ML-r2SCAN+rVV10 with HSE06 band edges gives a Pnma BaSi$_{2}$O$_{5}$(100)/P2$_{1}$2$_{1}$2$_{1}$ KAs(001) heterostructure a valence band step from KAs to BaSi$_{2}$O$_{5}$ of -4.44 eV.
ML-r2SCAN+rVV10 with HSE06 band edges gives a P2$_{1}$2$_{1}$2$_{1}$ BaSiO$_{3}$(001)/Pnma Sb$_{2}$S$_{3}$(100) heterostructure a valence band step from Sb$_{2}$S$_{3}$ to BaSiO$_{3}$ of -1.78 eV.
ML-r2SCAN+rVV10 with HSE06 band edges predicts that a F-43m GdPdSb(110)/Fm-3m Mg$_{2}$Ge(110) heterostructure (remark: 4f levels left out) has a valence band step from Mg$_{2}$Ge to GdPdSb of 0.38 eV.
ML-r2SCAN+rVV10 with HSE06 band edges gives a P-3m1 SrMg$_{2}$As$_{2}$(10-11)/P4$_{2}$/mnm TiO$_{2}$(110) heterostructure a valence band step from TiO$_{2}$ to SrMg$_{2}$As$_{2}$ of 2.95 eV.
ML-r2SCAN+rVV10 with HSE06 band edges gives a Fm-3m K$_{2}$Te(111)/Pc Ag$_{2}$ZnSiS$_{4}$(010) heterostructure a valence band step from Ag$_{2}$ZnSiS$_{4}$ to K$_{2}$Te of 1.46 eV.
ML-r2SCAN+rVV10 with HSE06 band edges predicts that a F-43m ZnS(110)/Pnma LaLuO$_{3}$(001) heterostructure has a valence band step from LaLuO$_{3}$ to ZnS of 0.86 eV.
ML-r2SCAN+rVV10 with HSE06 band edges gives a F-43m AlP(110)/Cmc2$_{1}$ HfGeTe$_{4}$(010) heterostructure a valence band step from HfGeTe$_{4}$ to AlP of -1.14 eV.
ML-r2SCAN+rVV10 with HSE06 band edges predicts that Fm-3m KCl(100) on R-3m CuInO2(01-12) has a valence band step from CuInO$_{2}$ to KCl of -2.71 eV.
ML-r2SCAN+rVV10 with HSE06 band edges predicts that an I-42d CaGeN$_{2}$(110)/P6$_{3}$22 BaAl$_{2}$O$_{4}$(0001) heterostructure has a valence band step from BaAl$_{2}$O$_{4}$ to CaGeN$_{2}$ of 2.14 eV.
ML-r2SCAN+rVV10 with HSE06 band edges predicts that a Pnma Sr$_{2}$Sn(001)/P4/nmm BaHBr(001) heterostructure has a valence band step from BaHBr to Sr$_{2}$Sn of 3.69 eV.
ML-r2SCAN+rVV10 with HSE06 band edges gives Pm-3m CsBr(110) on Pnma SrTa2O6(001) a valence band step from SrTa$_{2}$O$_{6}$ to CsBr of 0.84 eV.
ML-r2SCAN+rVV10 with HSE06 band edges predicts that a Pmc2$_{1}$ ScAlN$_{2}$(100) [wurtzite (11-20)]/R-3m B$_{6}$As(0001) heterostructure, lattice match 4 has a valence band step from B$_{6}$As to ScAlN$_{2}$ of -0.76 eV.
ML-r2SCAN+rVV10 with HSE06 band edges gives a C2/m HgCdO$_{2}$(010)/4H SiC(0001)A heterostructure a valence band step from SiC to HgCdO$_{2}$ of -0.40 eV.
ML-r2SCAN+rVV10 with HSE06 band edges gives Fm-3m BaF2(111) on F-43m GaAs(110) a valence band step from GaAs to BaF$_{2}$ of -5.58 eV.
ML-r2SCAN+rVV10 with HSE06 band edges gives a Fm-3m RbBr(110)/Pn-3m Cu$_{2}$O(110) heterostructure, lattice match 2 a valence band step from Cu$_{2}$O to RbBr of -2.63 eV.
ML-r2SCAN+rVV10 with HSE06 band edges predicts that a F-43m ZnS(111)A/P2/c GdTaO$_{4}$(010) heterostructure, lattice match 2 (remark: 4f levels left out) has a valence band step from GdTaO$_{4}$ to ZnS of 2.66 eV.